# Surrogate-model predictions (not calculations)

We ran ML-DFT-r2SCAN on BiCu2O4 [C2/c] (temp. 300 K) and found that its isotopically pure lattice thermal conductivity is 5.0 W/(m K).

When C7H7N5S [C2/c] (temp. 300 K) is calculated with ML-DFT-r2SCAN, the isotopically pure lattice thermal conductivity is 1.58 W/(m K).

When LiBi2VO6 [R3] (temp. 300 K) is calculated with ML-DFT-r2SCAN, the isotopically pure lattice thermal conductivity is 1.57 W/(m K).

We ran ML-r2SCAN+rVV10 on Rb3Ag3Sb2 [R-3m] and found that its mean lattice thermal conductivity with one isotope of each element at 300 K by the Boltzmann equation in r2SCAN is 0.60 W/(m K).